Machine-learning estimates, not calculations

| crystal | case | theory | result |
|---|---|---|---|
| monoclinic Ga2O3 | complex of the Li_Ga substitutional defect and the Br_O substitutional defect at nearest-neighbour separation | ML-HSE06 | binding energy (positive if they attract) (between neutral defects) 4.31 eV |
| wurtzite AlN | Br on the N site next to Ge substituting for Al | ML-HSE06 | association energy for Br_N(0) + Ge_Al(-1) → Br_N–Ge_Al(-1) 1.33 eV |